# Neural-network predictions for possibly hypothetical materials

With ML-r2SCAN+rVV10, we obtain for amorphous Si47Ti31La14Al8 oxide (remark: a learned potential made the glass) a volumetric mass density of 3.44 g/cm^3.
With ML-r2SCAN+rVV10, we obtain for amorphous Al0.75Hf0.25O0.666N0.64 (remark: a learned potential made the glass) a volumetric mass density of 5.26 g/cm^3.